{"formula": "a-Si–Ge–Zr–O (22.3 at.% Si, 6.7 at.% Ge, 4.3 at.% Zr and 66.7 at.% O)", "xc": "ML-r2SCAN+rVV10", "remark": "a learned potential made the glass", "mean bond length [Å]": 1.705}
{"formula": "a-Ge–Hf–Si–Ti–O (20.7 at.% Ge, 5.7 at.% Hf, 4.3 at.% Si, 2.7 at.% Ti and 66.7 at.% O)", "xc": "ML-r2SCAN+rVV10", "remark": "a learned potential made the glass", "mean bond length [Å]": 1.817}
{"formula": "amorphous Si68Ca18P8Ni6 oxide", "xc": "ML-r2SCAN+rVV10", "remark": "a learned potential made the glass", "mean bond length [Å]": 1.824}
{"formula": "a-NaSnSbSe (atomic ratio Na:Sn:Sb:Se = 20:7:23:50)", "xc": "ML-r2SCAN+rVV10", "remark": "a learned potential made the glass", "mean bond length [Å]": 2.664}